{"compound": "BaLiCrTe3", "space_group": "P21/m, no. 11", "system": "300 K", "method": "ML-r²SCAN+rVV10", "monoisotopic lattice thermal conductivity [W m⁻¹ K⁻¹]": 2.02}
{"compound": "TlGdTe2", "space_group": "R-3m", "system": "at 300 K", "method": "ML-r²SCAN+rVV10", "monoisotopic lattice thermal conductivity [W m⁻¹ K⁻¹]": 1.28}
{"compound": "AlInAsPS6", "space_group": "Pmm2, no. 25", "system": "300 K", "method": "ML-r²SCAN+rVV10", "monoisotopic lattice thermal conductivity [W m⁻¹ K⁻¹]": 1.72}
{"compound": "CoF2", "space_group": "I41cd, no. 110", "system": "300 K", "method": "ML-r²SCAN+U+rVV10", "monoisotopic lattice thermal conductivity [W m⁻¹ K⁻¹]": 7.6}
{"compound": "Sr2InRh3O8", "space_group": "R3m, no. 160", "system": "300 K", "method": "ML-r²SCAN", "monoisotopic lattice thermal conductivity [W m⁻¹ K⁻¹]": 3.17}
{"compound": "Ba2MgBi2", "space_group": "Cmc21", "system": "temperature: 300", "method": "ML-r²SCAN+rVV10", "Tr(κ_L)/3 of the isotopically pure material at 300 K (BTE, r2SCAN functional) [W m⁻¹ K⁻¹]": 1.48}
{"compound": "Ba2Pb", "space_group": "Cc, no. 9", "system": "300 K", "method": "ML-r²SCAN", "monoisotopic lattice thermal conductivity [W m⁻¹ K⁻¹]": 0.59}
{"compound": "Ag2SrSiTe4", "space_group": "Pmn21, no. 31", "method": "ML-r²SCAN", "Tr(κ_L)/3 of the isotopically pure material at 300 K (BTE, r2SCAN functional) [W m⁻¹ K⁻¹]": 0.36}